Surrogate-model predictions

an YOF (01-12) [R-3m]/GaSe (0001) [P-6m2] stack was studied in ML-r2SCAN+rVV10, where its ideal work of separation (W_sep) equals 0.42 J m⁻².
Within ML-r2SCAN+rVV10, an IrGe4 (10-10) [P3121]/AgCu2PS4 (010) [Pmn21] stack (remark: this method failed a lab check: work of separation) is found to have an ideal work of separation (W_sep) of 1.01 J m⁻².
Within ML-r2SCAN+rVV10, an AuZn (110) [Pm-3m]/BaAl2O4 (0001) [P6322] stack (remark: this method failed a lab check: work of separation) is found to have an ideal work of separation (W_sep) of 1.33 J m⁻².
Within ML-r2SCAN+rVV10, an Au (111) [Fm-3m]/V2B3 (010) [Cmcm] stack is found to have an ideal work of separation (W_sep) of 3.55 J m⁻².
a Ni2In3 (01-11) [P-3m1]/Mo (100) [Im-3m] stack was studied in ML-r2SCAN+rVV10, where its ideal work of separation (W_sep) equals 3.79 J m⁻².
a ScB2 (11-20) [P6/mmm]/Ra (110) [Im-3m] stack was studied in ML-r2SCAN+rVV10, where its ideal work of separation (W_sep) equals 1.65 J m⁻².
a FePt (001) [P4/mmm]/CuAlO2 (10-10) [P63/mmc] stack was studied in ML-r2SCAN+rVV10 (remark: this method failed a lab check: work of separation), where its ideal work of separation (W_sep) equals 1.82 J m⁻².
Within ML-r2SCAN+rVV10, R-3m Bi2GeTe4(0001) on I4/mcm BaTe2(100) is found to have an ideal work of separation (W_sep) of 0.37 J m⁻².
a CoGe (100) [C2/m]/MgNb2O6 (110) [Pbcn] stack was studied in ML-r2SCAN+rVV10 (remark: this method failed a lab check: work of separation), where its ideal work of separation (W_sep) equals 0.98 J m⁻².
Within ML-r2SCAN+rVV10, Fm-3m CdO(100) on Pm-3m Ca3BiN(100) is found to have an ideal work of separation (W_sep) of 1.38 J m⁻².
a ZrSi2 (001) [Cmcm]/SrMg2N2 (10-11) [P-3m1] stack was studied in ML-r2SCAN+rVV10 (remark: this method failed a lab check: work of separation), where its ideal work of separation (W_sep) equals 1.68 J m⁻².
Within ML-r2SCAN+rVV10, a B6O (10-11) [R-3m]/Na2Te (111) [Fm-3m] stack is found to have an ideal work of separation (W_sep) of 1.18 J m⁻².